Estimates from a network trained on simulations for known or invented materials (not first-principles results).

Calculations on Y₂Pt (space group C2/c) with ML-DFT-r2SCAN (remark: without LO-TO splitting) yield a highest zone-center phonon of 166 cm-1.
Calculations on K₂Pt(CO)₄ (space group Imma) with ML-DFT-r2SCAN (remark: without LO-TO splitting) yield a highest zone-center phonon of 2056 cm-1.
With ML-DFT-r2SCAN, we obtain for YPt2 (space group Imma) (remark: without LO-TO splitting) a highest zone-center phonon of 207 cm-1.
Calculations on Ti₂NbSi₆ (space group P6₂22) with ML-DFT-r2SCAN (remark: without LO-TO splitting) yield a highest zone-center phonon of 420 cm-1.
With ML-r2SCAN+rVV10, we obtain for Mo₂₆Fe₂₇Si₂₇ (space group F4̄3m) (remark: without LO-TO splitting) a highest zone-center phonon of 456 cm-1.
With ML-DFT-r2SCAN, we obtain for RbAl₃Cu₃HgO₈ (space group R3̄m) (remark: without LO-TO splitting) a highest zone-center phonon of 806 cm-1.
Calculations on Fe₂NiTiO₆ (space group I4/mmm) with ML-r2SCAN+U (remark: without LO-TO splitting) yield a highest zone-center phonon of 741 cm-1.
Calculations on NiGaMoO₄ (space group R3) with ML-r2SCAN+U (remark: without LO-TO splitting) yield a highest zone-center phonon of 673 cm-1.
Calculations on Na₄Y₂O₅ (space group C2/c) with ML-DFT-r2SCAN (remark: without LO-TO splitting) yield a highest zone-center phonon of 553 cm-1.
Calculations on SnNb2O7 (space group R-3) with ML-r2SCAN+U (remark: without LO-TO splitting) yield a highest zone-center phonon of 940 cm-1.
Calculations on Cs₈Ti₃RhF₂₄ (space group P3̄m1) with ML-DFT-r2SCAN (remark: without LO-TO splitting) yield a highest zone-center phonon of 660 cm-1.
Calculations on CdN₆O₁₆ (space group I222) with ML-DFT-r2SCAN (remark: without LO-TO splitting) yield a highest zone-center phonon of 1662 cm-1.
Calculations on K₅B₄Si₄O₁₆F (space group I4̄) with ML-DFT-r2SCAN (remark: without LO-TO splitting) yield a highest zone-center phonon of 1242 cm-1.
With ML-r2SCAN+rVV10, we obtain for ordered GeSe₀.₇₅Te₀.₂₅ (space group P1̄) (remark: without LO-TO splitting) a highest zone-center phonon of 225 cm-1.
With ML-r2SCAN+U, we obtain for CsY₁₅Mo₉O₄₄ (space group P1̄) (remark: without LO-TO splitting) a highest zone-center phonon of 815 cm-1.
With ML-DFT-r2SCAN, we obtain for Mg5Be2Nb2N8 (space group P-4) (remark: without LO-TO splitting) a highest zone-center phonon of 860 cm-1.
Calculations on Ni₂Hf₃O₈ (space group P2₁/c) with ML-r2SCAN0 (remark: without LO-TO splitting) yield a highest zone-center phonon of 756 cm-1.
Calculations on CdIn₄HgPSe₉ (space group P1̄) with ML-DFT-r2SCAN (remark: without LO-TO splitting) yield a highest zone-center phonon of 361 cm-1.
With ML-DFT-HSE06, we obtain for La₄SiO₈ (space group C2/c) (remark: without LO-TO splitting) a highest zone-center phonon of 902 cm-1.
Calculations on KAu3S2 (space group R-3m) with ML-DFT-r2SCAN (remark: without LO-TO splitting) yield a highest zone-center phonon of 348 cm-1.
With ML-r2SCAN+rVV10, we obtain for CuAsSe₄ (space group C2/c) (remark: without LO-TO splitting) a highest zone-center phonon of 308 cm-1.
Calculations on ZnInAlTe₄ (space group I4̄) with ML-DFT-r2SCAN (remark: without LO-TO splitting) yield a highest zone-center phonon of 308 cm-1.
With ML-DFT-r2SCAN, we obtain for Cs₃Sc₆Mo₂ClO₁₅ (space group Ima2) (remark: without LO-TO splitting) a highest zone-center phonon of 826 cm-1.
With ML-DFT-r2SCAN, we obtain for Sr₆YSc(BiO₃)₆ (space group R3̄) (remark: without LO-TO splitting) a highest zone-center phonon of 666 cm-1.